| Compound | Symmetry | Theory | Resistivity times mean free path along worst axis [×10⁻¹⁶ Ω m²] |
|---|---|---|---|
| TaFeTcW6Au5 | Pm | ML-r²SCAN | 53 |
| LaAuRh2 | P21/m | ML-r²SCAN | 28 |